Machine-learning estimates, not calculations

{"compound": "Re(0001) [P6₃/mmc]/YSF(0001) [P6₃/mmc]", "method": "surrogate r2SCAN+rVV10", "remark": "this method failed a lab check: work of separation", "work of separation [J/m²]": 0.7}